README: all listed values are machine-learned estimates of what the stated method would give and should not be cited as calculations or measurements. Some random noise has been added.

For the Na(110)-on-litharge-type SnO(001) interface carrying 1.44 ML of B (remark: this method failed a lab check: a work of adhesion's change between two substrates), we find the surrogate r2SCAN+rVV10 relaxed work of separation (impurity left on the energetically preferred surface) to be 0.29 J/m2.
System: Ce(001) in contact with Ta2C(01-11) (anti-CdI2 structure) across an interface containing 5.7 atoms/nm² of Mn (remark: this method has passed no lab check, and failed one on pairs that react); functional: surrogate r2SCAN+rVV10; film-substrate work of separation (including relaxation, with the impurity remaining on the surface where it is more stable): 3.5 J/m².
System: the NiAl(110)-on-Ti-ended TiB2(0001) (aluminium diboride structure) interface carrying 8.0 atoms/nm² of C (remark: not checked against measurements); functional: surrogate r2SCAN; work of adhesion (energy per area to part the interface into relaxed surfaces, leaving the impurity where the energy is lower): about 3.72 J/m².
The surrogate r2SCAN+rVV10 result for the relaxed work of separation (impurity left on the energetically preferred surface) of Zr(0001) on Ti-ended TiB2(0001) (aluminium diboride structure) with 12.6 atoms/nm² of C where the two meet (remark: this method has passed no lab check, and failed one on pairs that react) is 5.5 J/m².
Our surrogate r2SCAN+rVV10 estimate of the relaxed adhesion energy (work per area to split the interface, minimized over which surface keeps the impurity) for the W(110)/LaScO3(100) (orthorhombic perovskite structure) interface with 1.4e15 atoms/cm² of H (remark: this method failed a lab check: a work of adhesion's change between two substrates) is 0.97 J/m².
In the case of a layer of Au(111) on a substrate of FeSi-type RhSi(001) with O at an areal density of 11.9 nm^-2 sandwiched between them (remark: this method has passed no lab check, and failed one on pairs that react), the film-substrate work of separation (including relaxation, with the impurity remaining on the surface where it is more stable) from surrogate r2SCAN+rVV10 is about 0.6 J/m2.
The relaxed separation work (lower of the values for leaving the impurity on the film or on the substrate) obtained with surrogate r2SCAN+rVV10 for Sb(0001) in contact with Ti-ended Ti2SnC(0001) (211 MAX structure) across an interface containing 8.7 O atoms per square nanometre (remark: this method has passed no lab check, and failed one on pairs that react) is 0.3 J/m².
System: Cu(111) bonded to LaGaO3(100) (orthorhombic perovskite structure) with F at an areal density of 10.1 nm^-2 in between (remark: not checked against measurements); functional: surrogate r2SCAN; relaxed work of separation: about 1.2 J/m².
The surrogate r2SCAN+rVV10 functional places the relaxed work of adhesion for Ti-ended TiB2(0001) (aluminium diboride structure) covered first with 12.6 F atoms per square nanometre and then with NiAl(110) (remark: this method has passed no lab check, and failed one on pairs that react) at about 0.5 J/m².
Surrogate r2SCAN+rVV10 | a film of Ag(111) on Sr-ended orthorhombic perovskite-type SrHfO3(010) with 0.61 ML of Cl at the interface (remark: this method failed a lab check: a work of adhesion's change between two substrates) | relaxed work of adhesion | 0.82 J/m²
What does surrogate r2SCAN+rVV10 give for the relaxed film-substrate work of separation of a film of Au(001) on TiSi(110) (FeB structure) with Mn impurities at 5.4e14 cm⁻² at the interface (remark: this method has passed no lab check, and failed one on pairs that react)? 2.9 J/m2.
What does surrogate r2SCAN+rVV10 give for the relaxed work of separation (cost per unit area of detaching the film, with the impurity on the more favourable face) of a layer of Sr(111) on a substrate of N-ended Ta2N(-12-11) (ε-Fe2N structure) with Zr at an areal density of 3.9 nm^-2 sandwiched between them (remark: this method has passed no lab check, and failed one on pairs that react)? about 1.5 J/m2.
For a system consisting of the interface between TiN(001) and rock salt-type HfC(001) containing H at a coverage of 1/2 ML (remark: not checked against measurements), the surrogate r2SCAN relaxed separation work is 0.50 J/m².
Note on Ag(111) bonded to Mn5Si3-type Ti5Si3(10-10) with 11.9 F atoms per square nanometre in between (remark: not checked against measurements): relaxed separation energy per unit area with surrogate r2SCAN is 0.2 J/m2.
Our surrogate r2SCAN estimate of the film-substrate work of separation (including relaxation, with the impurity remaining on the surface where it is more stable) for Zr-ended ZrB2(0001) (aluminium diboride structure) coated with Ce(001), with 7.7e14 B atoms per square centimetre at the boundary (remark: not checked against measurements) is 2.8 J/m².
The surrogate r2SCAN data give the relaxed work of adhesion for an overlayer of Nb(110) on anti-CdI2-type Ta2C(0001) with C at 3.0 atoms per nm² at the buried interface (remark: not checked against measurements) as 5.1 J/m².
Within the surrogate r2SCAN approximation, the relaxed separation work for a layer of Ta(110) on a substrate of B-type pentoxide-type Ta2O5(100) with Zr at 12.5 atoms per nm² sandwiched between them (remark: not checked against measurements) takes the value about 2.2 J/m².
